Estimated by a model fitted to DFT

ML-estimated r2SCAN+rVV10 predicts that Fm-3m Ir(110) on Fm-3m Co2MnSi(211) has a work of separation of 5.57 J m-2.